Machine-learning estimates, not calculations

According to surrogate r²SCAN+rVV10, the GaAs(111)B/cubic ZnS(111)A interface has a work of separation of 1.88 J/m^2.